Surrogate-model predictions

orthorhombic Ni₃B(011) covered by cubic ZrB₁₂(100) / ML-estimated r2SCAN+rVV10 / work of separation 4.33 J/m^2
La(001)/YB-terminated YB₂(11−21) (aluminium diboride type) stack / ML-estimated r2SCAN+rVV10 (remark: this method has passed no lab check, and failed one on pairs that react) / work of separation 2.33 J/m^2
cubic Mg₂Sn(110) covered by tetragonal SnO₂(110) / ML-estimated r2SCAN+rVV10 / work of separation 2.05 J/m^2
orthorhombic CaBr₂(110) covered by cubic RhSi(110) / ML-estimated r2SCAN+rVV10 (remark: this method failed a lab check: work of separation) / work of separation 0.3 J/m^2
Ag(001) on BN(0001) (layered boron nitride structure) / ML-estimated r2SCAN+rVV10 (remark: this method failed its lab check) / work of separation 0.4 J/m^2
L10 MnPt(110) covered by hexagonal LaZn₅(0001) / ML-estimated r2SCAN+rVV10 / work of separation 3.19 J/m^2
orthorhombic HfTe₅(010) covered by orthorhombic RuB₂(100) / ML-estimated r2SCAN+rVV10 / work of separation 1.06 J/m^2
orthorhombic Sr₃P₄(100) covered by cubic LaZn(110) / ML-estimated r2SCAN+rVV10 (remark: this method failed a lab check: work of separation) / work of separation 1.47 J/m^2
hexagonal Na₃P(0001) covered by cubic InP(111)B / ML-estimated r2SCAN+rVV10 / work of separation 1.16 J/m^2
orthorhombic PdS₂(001) covered by orthorhombic SrBi₂Ta₂O₉(100) / ML-estimated r2SCAN+rVV10 / work of separation 0.42 J/m^2
B2 PrMg(111) covered by cubic LuPd(111) / ML-estimated r2SCAN+rVV10 / work of separation 2.23 J/m^2
hexagonal Mg(10-10) covered by hexagonal ZrNi₃(10-11) / ML-estimated r2SCAN+rVV10 / work of separation 3.36 J/m^2